{"compound": "Sn2Au8Ge", "space_group": "C2/m", "method": "ML-r²SCAN", "absorption of a small sphere in water (700 to 1350 nm) [μm²/μm³]": 2.48}
{"compound": "Al2TaY2", "space_group": "Cmcm", "method": "ML-r²SCAN", "absorption of a small sphere in water (700 to 1350 nm) [μm²/μm³]": 4.70}
{"compound": "Y2SP", "space_group": "Pbam", "method": "ML-r²SCAN", "absorption of a small sphere in water (700 to 1350 nm) [μm²/μm³]": 26.3}
{"compound": "Sc6AsTe5", "space_group": "C2/m", "method": "ML-r2SCAN+rVV10", "absorption of a small sphere in water (700 to 1350 nm) [μm²/μm³]": 14.8}
{"compound": "PtPd2Ni3Mg10", "space_group": "I-42m", "method": "ML-r²SCAN", "absorption of a small sphere in water (700 to 1350 nm) [μm²/μm³]": 4.37}
{"compound": "Y2Sc3Se5", "space_group": "C2/m", "method": "ML-r²SCAN", "absorption of a small sphere in water (700 to 1350 nm) [μm²/μm³]": 9.4}
{"compound": "Cu4MgAs4", "space_group": "Cmmm", "method": "ML-r²SCAN", "absorption of a small sphere in water (700 to 1350 nm) [μm²/μm³]": 5.87}
{"compound": "InCr2La2", "space_group": "Cmmm", "method": "ML-r²SCAN", "absorption of a small sphere in water (700 to 1350 nm) [μm²/μm³]": 5.20}
{"compound": "Ge4Rh2AgAu", "space_group": "R-3m", "method": "ML-r²SCAN", "absorption of a small sphere in water (700 to 1350 nm) [μm²/μm³]": 4.69}
{"compound": "InPt2CaGe", "space_group": "P4/nmm", "method": "ML-r²SCAN", "absorption of a small sphere in water (700 to 1350 nm) [μm²/μm³]": 5.19}
{"compound": "Pt4RhCa2Si3", "space_group": "P-4m2", "method": "ML-r²SCAN", "absorption of a small sphere in water (700 to 1350 nm) [μm²/μm³]": 5.27}
{"compound": "Bi2Mg4SbP", "space_group": "P2/m", "method": "ML-r2SCAN+rVV10", "absorption of a small sphere in water (700 to 1350 nm) [μm²/μm³]": 5.37}
{"compound": "YPd4GaAl2", "space_group": "R-3m", "method": "ML-r²SCAN", "absorption of a small sphere in water (700 to 1350 nm) [μm²/μm³]": 3.45}
{"compound": "In4RuEu", "space_group": "Pmma", "method": "ML-r²SCAN", "absorption of a small sphere in water (700 to 1350 nm) [μm²/μm³]": 4.85}
{"compound": "Ga4Co2Zr3", "space_group": "C2/m", "method": "ML-r²SCAN", "absorption of a small sphere in water (700 to 1350 nm) [μm²/μm³]": 4.67}
{"compound": "Ca2IrLi", "space_group": "Pmmn", "method": "ML-r²SCAN", "absorption of a small sphere in water (700 to 1350 nm) [μm²/μm³]": 6.21}
{"compound": "Au3Hf2", "space_group": "C2/m", "method": "ML-r²SCAN", "absorption of a small sphere in water (700 to 1350 nm) [μm²/μm³]": 5.05}
{"compound": "Zn2Pt4Ga3", "space_group": "C2/m", "method": "ML-r²SCAN", "absorption of a small sphere in water (700 to 1350 nm) [μm²/μm³]": 4.72}
{"compound": "SiFe7", "space_group": "Fm-3m", "method": "ML-r²SCAN", "absorption of a small sphere in water (700 to 1350 nm) [μm²/μm³]": 4.84}
{"compound": "Al4AuRhCa2", "space_group": "Amm2", "method": "ML-r²SCAN", "absorption of a small sphere in water (700 to 1350 nm) [μm²/μm³]": 6.21}
{"compound": "Rh3ZnC", "space_group": "Pm-3m", "method": "ML-r²SCAN", "absorption of a small sphere in water (700 to 1350 nm) [μm²/μm³]": 3.43}
{"compound": "In3PtRh", "space_group": "Immm", "method": "ML-r²SCAN", "absorption of a small sphere in water (700 to 1350 nm) [μm²/μm³]": 6.52}
{"compound": "Mn2TiY", "space_group": "I-42m", "method": "ML-r²SCAN", "absorption of a small sphere in water (700 to 1350 nm) [μm²/μm³]": 5.49}
{"compound": "Ga9Zn9Al4Sr2", "space_group": "Ibam", "method": "ML-r²SCAN", "absorption of a small sphere in water (700 to 1350 nm) [μm²/μm³]": 2.19}
{"compound": "W4PbO12", "space_group": "Im-3m", "method": "ML-r²SCAN", "absorption of a small sphere in water (700 to 1350 nm) [μm²/μm³]": 17.3}
{"compound": "Ni2AuPr", "space_group": "Cmcm", "method": "ML-r²SCAN", "absorption of a small sphere in water (700 to 1350 nm) [μm²/μm³]": 4.51}
{"compound": "Zn7Ta", "space_group": "Fm-3m", "method": "ML-r²SCAN", "absorption of a small sphere in water (700 to 1350 nm) [μm²/μm³]": 5.29}
{"compound": "I2Pd3ZnSi4", "space_group": "P-4m2", "method": "ML-r²SCAN", "absorption of a small sphere in water (700 to 1350 nm) [μm²/μm³]": 6.72}
{"compound": "TiMnP", "space_group": "P-62m", "method": "ML-r²SCAN", "absorption of a small sphere in water (700 to 1350 nm) [μm²/μm³]": 4.34}
{"compound": "ZrC18", "space_group": "Immm", "method": "ML-r2SCAN+rVV10", "absorption of a small sphere in water (700 to 1350 nm) [μm²/μm³]": 12.4}
{"compound": "Th6CuGa2", "space_group": "P42/mnm", "method": "ML-r²SCAN", "absorption of a small sphere in water (700 to 1350 nm) [μm²/μm³]": 2.72}
{"compound": "CoRhIr", "space_group": "P3m1", "method": "ML-r²SCAN", "absorption of a small sphere in water (700 to 1350 nm) [μm²/μm³]": 1.75}